Predictions of a model fitted to DFT for known or invented materials:

[ML-r2SCAN+rVV10] Ca2Y2ScInGe2Te12 (space group P21): modulus of elasticity in shear = 15.7 GPa
[ML-r2SCAN+rVV10 with HSE06 band edges] Sb(0001)/Y2Si2O7(110) interface: n-type Schottky barrier = 3.32 eV